Estimates for ideal, clean interfaces

estimated r²SCAN+rVV10 predicts that cubic Mo₃Ge(100)/SiO₂(100) [I4̄2d] (remark: this method failed a lab check: work of separation) has a work per unit area to separate the interface into two free surfaces of 2.3 J/m^2.
estimated r²SCAN+rVV10 gives cubic Cu₃VS₄(110)/cubic Cu₃TaS₄(110) a work per unit area to separate the interface into two free surfaces of 1.5 J/m^2.
estimated r²SCAN+rVV10 predicts that Im-3m W(110) on Pmmn Cu3Al(021) has a work per unit area to separate the interface into two free surfaces of 4 J/m^2.
estimated r²SCAN+rVV10 predicts that B2 NdHg(110)/tetragonal MnIr(110) has a work per unit area to separate the interface into two free surfaces of 2.9 J/m^2.
estimated r²SCAN+rVV10 gives Pnma Co2Si(001) on P-6m2 WC(10-10) a work per unit area to separate the interface into two free surfaces of 3.9 J/m^2.
estimated r²SCAN+rVV10 gives P2/c GdTaO4(001) on I-42m Cu2WS4(001) a work per unit area to separate the interface into two free surfaces of 0.6 J/m^2.
estimated r²SCAN+rVV10 gives Cu(001) on top of ZrO₂(210) (polar orthorhombic hafnia type) (remark: this method failed a lab check: a work of adhesion's change between two substrates) a reversible work per unit area to separate the interface into two free surfaces of 1.2 J/m^2.
estimated r²SCAN+rVV10 predicts that hexagonal Ru₇B₃(112̄0)/body-centered cubic Nb(110) has a work per unit area to separate the interface into two free surfaces of 5.9 J/m^2.
estimated r²SCAN+rVV10 predicts that orthorhombic Ag₃Sn(100)/cubic PdCu₃(100) has a work per unit area to separate the interface into two free surfaces of 2.7 J/m^2.
estimated r²SCAN+rVV10 predicts that tetragonal MnPd(110)/monoclinic CoGe(001) has a work per unit area to separate the interface into two free surfaces of 3.4 J/m^2.
estimated r²SCAN+rVV10 gives cubic FeNi₃(111)/rhombohedral Bi₂Se₃(0001) (remark: this method failed a lab check: work of separation) a work per unit area to separate the interface into two free surfaces of 1.2 J/m^2.
estimated r²SCAN+rVV10 predicts that R-3m CdCl2(0001) on Pm-3m ScF3(110) has a work per unit area to separate the interface into two free surfaces of 0.2 J/m^2.
estimated r²SCAN+rVV10 gives cubic ScSb(100)/cubic MgPd(100) a work per unit area to separate the interface into two free surfaces of 2.2 J/m^2.
estimated r²SCAN+rVV10 predicts that tetragonal GeO₂(110)/loellingite FeAs₂(101) has a work per unit area to separate the interface into two free surfaces of 1.4 J/m^2.
estimated r²SCAN+rVV10 predicts that cubic Li₂Te(111)/tetragonal InGaP₂(100) [zincblende (110)] has a work per unit area to separate the interface into two free surfaces of 0.5 J/m^2.
estimated r²SCAN+rVV10 gives hexagonal Ti(0001)/anosovite-type Ta₃N₅(001) (remark: this method failed a lab check: work of separation) a work per unit area to separate the interface into two free surfaces of 5.1 J/m^2.
estimated r²SCAN+rVV10 gives La(111) on ReB2(10−10) (rhenium diboride structure) (remark: this method has passed no lab check, and failed one on pairs that react) a reversible work per unit area to separate the interface into two free surfaces of 3.5 J/m^2.
estimated r²SCAN+rVV10 gives hexagonal close-packed Lu(0001)/rhombohedral KYS₂(0001) (remark: this method failed a lab check: work of separation) a work per unit area to separate the interface into two free surfaces of 0.2 J/m^2.
estimated r²SCAN+rVV10 gives cubic Laves phase LuIr₂(100)/trigonal Se(101̄0) (remark: this method failed a lab check: work of separation) a work per unit area to separate the interface into two free surfaces of 3.4 J/m^2.
estimated r²SCAN+rVV10 gives Im-3m W(110) on Cmcm TaB(010) a work per unit area to separate the interface into two free surfaces of 6.4 J/m^2.
estimated r²SCAN+rVV10 predicts that rhombohedral B₁₃C₂(0001)/face-centered cubic Pt(100) has a work per unit area to separate the interface into two free surfaces of 5 J/m^2.
estimated r²SCAN+rVV10 predicts that A15 Nb₃Te(110)/cubic CsBr(110) (remark: this method failed a lab check: work of separation) has a work per unit area to separate the interface into two free surfaces of 0.7 J/m^2.
estimated r²SCAN+rVV10 gives Fm-3m HoTe(100) on P4132 Ta3Al2C(100) a work per unit area to separate the interface into two free surfaces of 2 J/m^2.
estimated r²SCAN+rVV10 predicts that orthorhombic CrB(021)/orthorhombic Li₂PdO₂(011) (remark: this method failed a lab check: work of separation) has a work per unit area to separate the interface into two free surfaces of 2.7 J/m^2.